According to ML-r2SCAN+U, F5 Ga3 O1 in C2/m, #12 (at 300 K) has a median phonon mean free path for heat conduction of 11.0 nm.

According to ML-r2SCAN+U, Na3CrBr6 in P-31c (at 300 K) has a median phonon mean free path for heat conduction of 15.3 nm.

According to ML-r2SCAN meta-GGA, Fe2 Pb1 Se8 Zn6 in P-4m2, #115 (at 300 K) has a median phonon mean free path for heat conduction of 25.3 nm.

According to ML-r2SCAN meta-GGA, As2 P3 Sb1 Sn3 Zn3 in Pnnm, #58 (at 300 K) has a median phonon mean free path for heat conduction of 151 nm.

At the ML-r2SCAN meta-GGA level, Na1 O8 V3 in P2_1/c, #14 (at 300 K) shows a median phonon mean free path for heat conduction of 12.9 nm.

According to ML-r2SCAN meta-GGA, EuPS3 in P21/c (at 300 K) has a median phonon mean free path for heat conduction of 51 nm.

According to ML-r2SCAN meta-GGA, Ca2 O4 S4 Zr3 in P-31m, #162 (at 300 K) has a median phonon mean free path for heat conduction of 30.3 nm.

According to ML-r2SCAN meta-GGA, Al2 O5 Si1 in Pnma, #62 (at 300 K) has a median phonon mean free path for heat conduction of 68 nm.

According to ML-r2SCAN meta-GGA, Br8 O24 Sr8 Ta1 V7 in I-4, #82 (at 300 K) has a median phonon mean free path for heat conduction of 5.8 nm.

At the ML-r2SCAN+rVV10 level, FeSeO3 in P21/c (at 300 K) shows a median phonon mean free path for heat conduction of 19.7 nm.

According to ML-r2SCAN meta-GGA, As1 Bi1 Na3 O12 Ta3 Ti1 in P-1, #2 (at 300 K) has a median phonon mean free path for heat conduction of 9.3 nm.

According to ML-r2SCAN meta-GGA, Ag1 As3 Cr3 Li2 O18 in P1, #1 (at 300 K) has a median phonon mean free path for heat conduction of 5.7 nm.

According to ML-r2SCAN meta-GGA, Cr1 O5 Ti1 in Cc, #9 (at 300 K) has a median phonon mean free path for heat conduction of 7.1 nm.

At the ML-r2SCAN meta-GGA level, O4 Sr1 U1 in R-3m, #166 (at 300 K) shows a median phonon mean free path for heat conduction of 20.5 nm.

According to ML-r2SCAN meta-GGA, Ge1 La1 O6 Sb1 in P-31c, #163 (at 300 K) has a median phonon mean free path for heat conduction of 29.8 nm.

According to ML-r2SCAN+rVV10, Mg2 Na3 Rb3 Sc4 Se11 in P-1, #2 (at 300 K) has a median phonon mean free path for heat conduction of 13.8 nm.

At the ML-r2SCAN+U level, O15 S5 Ta8 Zn4 in P6_3/mmc, #194 (at 300 K) shows a median phonon mean free path for heat conduction of 95 nm.

At the ML-r2SCAN+U level, Gd2 Mn2 O3 S3 in Pnma, #62 (at 300 K) shows a median phonon mean free path for heat conduction of 23.7 nm.

According to ML-r2SCAN meta-GGA, Al1 Ca1 F6 Na1 in P-31c, #163 (at 300 K) has a median phonon mean free path for heat conduction of 13.8 nm.

At the ML-r2SCAN meta-GGA level, Cs3 Pb4 Sr1 in Cmcm, #63 (at 300 K) shows a median phonon mean free path for heat conduction of 10.4 nm.

According to ML-r2SCAN meta-GGA, Ba2Ra2AlSbO8 in Cmmm (at 300 K) has a median phonon mean free path for heat conduction of 42 nm.

At the ML-r2SCAN+rVV10 level, Cs1 Ge1 Rh1 S3 Se1 in R-3, #148 (at 300 K) shows a median phonon mean free path for heat conduction of 24.4 nm.

At the ML-r2SCAN meta-GGA level, Bi1 I1 O2 Sr1 in R3, #146 (at 300 K) shows a median phonon mean free path for heat conduction of 16.8 nm.

At the ML-r2SCAN+U level, Ni3TeO6 in R3 (at 300 K) shows a median phonon mean free path for heat conduction of 78 nm.

According to ML-r2SCAN+rVV10, ZrTiO6 in Pm (at 300 K) has a median phonon mean free path for heat conduction of 11.1 nm.

At the ML-r2SCAN+U level, Hf3TiO8 in P-4 (at 300 K) shows a median phonon mean free path for heat conduction of 8.7 nm.

At the ML-r2SCAN+U level, F3 Nd1 Ti1 in Pnma, #62 (at 300 K) shows a median phonon mean free path for heat conduction of 20.0 nm.

According to ML-r2SCAN meta-GGA, PbSc2Te4 in P2/m (at 300 K) has a median phonon mean free path for heat conduction of 14.2 nm.

According to ML-r2SCAN meta-GGA, Rb2 Re3 S6 in C2/c, #15 (at 300 K) has a median phonon mean free path for heat conduction of 28.1 nm.

According to ML-r2SCAN meta-GGA, KRbCa2OsO6 in P21/m (at 300 K) has a median phonon mean free path for heat conduction of 18.4 nm.

At the ML-r2SCAN meta-GGA level, O7 Ta1 Tb3 in Pnma, #62 (at 300 K) shows a median phonon mean free path for heat conduction of 21.5 nm.

According to ML-r2SCAN meta-GGA, B2 Cr2 O13 Sr4 in P2_1/c, #14 (at 300 K) has a median phonon mean free path for heat conduction of 5.7 nm.